Machine-learning estimates, not calculations

## Ga2AsP (112) [zincblende (110)]/XeF4 (10-2)
estimated r2SCAN+rVV10 results
work of separation: 1.92 J/m²

## AgGaSe2 (110)/WSe2 (0001)
estimated r2SCAN+rVV10 results
work of separation: 0.24 J/m²

## Pt(001) on NaF(110) (rock salt structure)
estimated r2SCAN+rVV10 results
remark: this method failed a lab check: a work of adhesion's change between two substrates
work of separation: 0.66 J/m²

## LaSb (100)/TaN (10-11) (P-62m)
estimated r2SCAN+rVV10 results
work of separation: 1.85 J/m²

## Os (10-11)/Ti3O (10-11)
estimated r2SCAN+rVV10 results
work of separation: 5.89 J/m²

## TiAl (001)/WS2 (0001)
estimated r2SCAN+rVV10 results
remark: this method failed a lab check: work of separation
work of separation: 2.09 J/m²

## C2/m Nb2Se(001) on I4/mmm ZrH2(101)
estimated r2SCAN+rVV10 results
work of separation: 1.35 J/m²

## P-62m TaN(10-10) on Cmcm TiSi2(010)
estimated r2SCAN+rVV10 results
work of separation: 3.66 J/m²

## VNi3 (101)/hexagonal C (0001)
estimated r2SCAN+rVV10 results
work of separation: 1.49 J/m²

## MoC (11-20)/Ca2SiO4 (010)
estimated r2SCAN+rVV10 results
remark: this method failed a lab check: work of separation
work of separation: 1.68 J/m²

## TiO2 (101) (I4_1/amd)/YTaO4 (001)
estimated r2SCAN+rVV10 results
work of separation: 1.29 J/m²

## NbIr (101)/Zr (0001)
estimated r2SCAN+rVV10 results
work of separation: 4.5 J/m²